Surrogate-model predictions for possibly hypothetical materials (not simulated directly).

1. LaScO3/KTaO3 on K0.5Ag0.5NbO3(001): an ML model of a dielectric-dependent hybrid + SOC (remark: this method failed a lab check) barrier height for electrons going from LaScO3 to KTaO3 -2.58 eV